crystal & space group & method & estimated band gap [eV] \\
\hline
Y2MoN4 & Pnma & ML-HSE & 3.0 \\
yttrium(III) telluride (Y₂Te₃) & P1̄, triclinic & ML-HSE & 1.4 \\
F₃₂Pu₃U₃Zr₆ & P3̄, trigonal & ML-HSE & 0.9 \\
Bi₂Gd₂O₉Ra₃ & P1, triclinic & ML-HSE & 3.4 \\
AlHfO₆Ta & Pc, monoclinic & ML-HSE & 5.0 \\
C9H9BrO & P21/c & ML-DD-r2SCANH & 5.6 \\
gallium fluoride (GaF₃) & C2/m, monoclinic & ML-DD-RSH-CAM with spin-orbit coupling & 11.2 \\
HfNa₃Se₈Y₃ & R3̄m, rhombohedral & ML-HSE & 2.3 \\
Cs2K3Tl6Cu4AgF24 & P-1 & ML-HSE & 1.8 \\
Al₂F₁₃Na₂Os & Fmmm, orthorhombic & ML-HSE & 3.3 \\
BeMnSe₂ & R3m, rhombohedral & ML-HSE06+D3 & 2.9 \\
AcAs₂ & P1̄, triclinic & ML-HSE & 0.6 \\
Ge₃HfO₈ & P1, triclinic & ML-DD-r2SCANH with spin-orbit coupling & 6.9 \\
MoO(SO4) & P21/m & ML-HSE & 1.6 \\
CdF₆Pb & R3̄, rhombohedral & ML-HSE & 4.4 \\
Sc12Ga11SbN24 & Pm & ML-HSE & 1.9 \\
F₄GeMg & Cmmm, orthorhombic & ML-HSE & 4.9 \\
Al₁₃PRhSi₁₇ & Pm, monoclinic & ML-HSE & 0.0 \\
La₂MoO₅ & Pnma, orthorhombic & ML-HSE & 1.8 \\
Hg₃SSe₂ & Cc, monoclinic & ML-HSE06+D3 & 0.1 \\
C₈H₈FeF₆N₄Lu & P1̄, triclinic & ML-HSE & 3.3 \\
InLi₂P₇Si₄ & Cm, monoclinic & ML-HSE & 1.6 \\
La₃Ni₈O₂₀Sb₂ & Fd3̄m, cubic & ML-HSE & 0.0 \\
Ca5Ag12HgSe12 & P-1 & ML-HSEsol & 1.1 \\